# Neural-network predictions for materials that may not exist (not first-principles results)

NiZnTe$_6$ [R$\bar{3}$] by ML-r2SCAN -> product of resistivity and electron mean free path along the least favourable axis 20.0 ×10⁻¹⁶ Ω m²
P6/mmm LaZn5(10-10) on Pca21 CoAsS(010) by ML-r2SCAN+rVV10 with HSE06 band edges (remark: this method failed a lab check) -> p-type Schottky barrier 1.06 eV
Sr$_7$Cu$_3$SnPd$_{11}$ [P$\bar{4}$m2] by ML-r2SCAN -> K/G 2.76
Zr2Sc4Ta3Mn15B6 [P4/mbm] by ML-r2SCAN -> cohesive energy E$_c$ 4.84 eV/atom
MgFeAl [Imma] by ML-r2SCAN -> elastic stiffness constant C$_{13}$ 49 GPa
MnAgB$_3$Pd$_7$ [P2$_1$/m] by ML-r2SCAN -> density of states at the Fermi level 0.288 per eV per atom
amorphous Si77Ca15W8 oxynitride with 29% N by ML-r2SCAN+rVV10 (remark: a learned potential made the glass) -> mean number of nearest neighbours around a cation 4.40
Tb$_7$FeI$_{12}$ [R$\bar{3}$], (11$\bar{2}$0)-oriented surface by ML-r2SCAN+rVV10 (remark: 4f levels left out) -> predicted E$_g$,surf 0.21 eV
K$_4$Rb$_2$Se$_6$O$_3$ [P1] by ML-HSE06 -> predicted minimum direct band gap 1.95 eV
Ba6Au5 [Immm] by ML-r2SCAN -> interband imaginary permittivity ε″ at 0.75 eV 25.6
Ti$_2$RhSi$_3$ [P6/mmm] by ML-r2SCAN -> interband imaginary permittivity ε″ at 5 eV 11.4
CoIn$_2$ [Fm$\bar{3}$m] by ML-r2SCAN -> minimum unscreened plasma energy over polarizations 4.30 eV
TiAl(101) on WC-ended W2C(110) (ζ-Fe2N structure) by ML-r2SCAN+rVV10 (remark: this method failed a lab check) -> work of adhesion W$_{ad}$ (at most 2γ_metal) 4.14 J/m²
Mg$_9$Sc$_2$Al$_2$InAg$_4$ [F$\bar{4}$3m] by ML-r2SCAN -> interband imaginary permittivity ε″ at 0.5 eV 90
BaCu$_9$Si$_2$Se$_6$S$_3$ [Pmmm] by ML-r2SCAN+rVV10 -> interband imaginary permittivity ε″ at 5 eV 7.76
Hf$_3$CoIr$_2$Ga$_2$Al [Amm2] by ML-r2SCAN (remark: probably metallic, and in good metals electrons carry most of the heat) -> theoretical minimum κ$_L$ 0.812 W m-1 K-1
NaAuF$_4$ [C2/c] by ML-r2SCAN+rVV10 -> elastic stiffness constant C$_{44}$ 16.5 GPa
Sr$_2$ScGa$_7$Ge$_6$O$_{26}$ [Cmc2$_1$] by ML-r2SCAN -> ρ 4.76 g/cm³
junction between In$_{0.25}$Ga$_{0.75}$As$_{0.6875}$Sb$_{0.3125}$ and InP$_{0.0625}$As$_{0.9375}$ grown on GaSb(110) by ML-HSE06+SOC -> predicted bandgap of InAs$_{0.9375}$P$_{0.0625}$ 0.289 eV
Ba$_3$Pt$_2$Ta$_9$ [Immm] by ML-r2SCAN -> average interband ε₂ between 800 and 2500 nm 33.0
Be$_2$UO$_2$(PO$_4$)$_2$ [P$\bar{1}$] by ML-DD-r2SCANH with spin-orbit coupling -> lowest direct band-to-band transition energy minus band gap in DD-r2SCANH 0.018 eV
Ta$_7$Fe$_{17}$Ga$_8$ [Fm$\bar{3}$m] by ML-r2SCAN (remark: probably metallic, and in good metals electrons carry most of the heat) -> theoretical minimum κ$_L$ 1.13 W m-1 K-1
Ta$_6$GeBi [P$\bar{3}$m1] by ML-r2SCAN -> ΔH$_f$ (incl. SOC) -0.02 eV/atom
CuPdSeO$_6$ [C2/c] by ML-r2SCAN -> upper limit of the phonon spectrum 708 cm⁻¹